Rough figures, taken from calculations and perturbed at random.

Entry for the Al0.5625Ga0.4375As0.9375Sb0.0625–In0.1875Ga0.8125As0.9375Sb0.0625 heterointerface on InP(001): approximate HSE06+SOC conduction band offset of the second layer with respect to the first layer = -0.9 eV.
Modelling the BiSc0.5Lu0.5O3–Sr0.5Pb0.5SnO3 heterointerface on BiSc0.5Lu0.5O3(001) (remark: this method failed a lab check: barrier for electrons) with approximate dielectric-dependent hybrid+SOC, one finds that the conduction band offset of the second layer with respect to the first layer is -0.98 eV.
Entry for AlAs0.4375Sb0.5625/AlAs0.5625Sb0.4375 on InAs0.1875P0.8125(001): approximate HSE06+SOC conduction band offset of the second layer with respect to the first layer = about -0.22 eV.
The approximate HSE06+SOC conduction band offset of the second layer with respect to the first layer for the SiGe (Ge content 25%)–SiGe (Ge content 56.25%) heterointerface on Si0.5Ge0.5(001) is about 0.79 eV.
As for In0.0625Ga0.9375N/Al0.6875Ga0.3125N on GaN(0001), the conduction band offset of the second layer with respect to the first layer with approximate HSE06+SOC comes out at 0.9 eV.
Our approximate HSE06+SOC estimate of the conduction band offset of the second layer with respect to the first layer for the InAs–AlAsSb (Sb content 62.5%) heterointerface on GaSb(001) is 1.0 eV.
For a system consisting of the AlAsSb (Sb content 12.5%)–Ge heterointerface on GaAs(110) (remark: this method failed a lab check: barrier for electrons), the approximate HSE06+SOC conduction band offset of the second layer with respect to the first layer is about 0.30 eV.
[approximate HSE06+SOC] The conduction band offset of the second layer with respect to the first layer for the SiGe (Ge content 56.25%)–Ge heterointerface on Ge(001) is 0.3 eV.
Here the conduction band offset of the second layer with respect to the first layer for the In0.875Ga0.125As0.5Sb0.5–In0.9375Al0.0625As0.75Sb0.25 heterointerface on GaSb(001) is given by approximate HSE06+SOC as -0.22 eV.
Note on the Hg0.4375Cd0.5625S0.0625Se0.9375–ZnTe heterointerface on ZnTe(001): conduction band offset of the second layer with respect to the first layer with approximate HSE06+SOC is about 1.7 eV.
With exchange and correlation described by approximate HSE06+SOC, the conduction band offset of the second layer with respect to the first layer for the Cd0.9375Mg0.0625Se0.25Te0.75–MgTe heterointerface on CdTe(001) is 1.16 eV.
The conduction band offset of the second layer with respect to the first layer for KNbO3/LaGa0.25Sc0.75O3 on PrScO3(001) (remark: this method failed a lab check: barrier for electrons), according to approximate dielectric-dependent hybrid+SOC, is about 3.25 eV.
If you need the conduction band offset of the second layer with respect to the first layer for the Sr0.5Pb0.5Hf0.5Ti0.5O3–LaScO3 heterointerface on KTaO3(001) (remark: this method failed a lab check: barrier for electrons), approximate dielectric-dependent hybrid+SOC gives about 2.05 eV.
The conduction band offset of the second layer with respect to the first layer for the GaAsSb (Sb content 37.5%)–In0.3125Al0.1875Ga0.5As heterointerface on InP(001), according to approximate HSE06+SOC, is about 0.0 eV.
The table lists the approximate HSE06+SOC conduction band offset of the second layer with respect to the first layer for In0.8125Ga0.1875Sb/In0.625Ga0.375Sb on InSb(001) (remark: a layer has next to no gap) as -0.01 eV.
Question: For the GaAs–AlAsP (P content 56.25%) heterointerface on GaAs(110), what is the conduction band offset of the second layer with respect to the first layer in approximate HSE06+SOC? Answer: about 0.0 eV.
